Estimates, from a fitted model

# ML-estimated second-order elastic constant C11 [GPa]; ML-estimated thermal conductivity λ [W/(m K)]
NaCsBr2, 33.1, 0.72
EuTi0.83Nb0.17O3, 302, 2.7
YbNi3B2, 305, 27
Fe0.7125Al0.2375O, 268, 5.8
zinc dihydride, 38.5, 5.0
TiCoW, 334, 18
BaCaBrF3, 98, 1.5
Rb3Cr2AgO8, 50, 1.0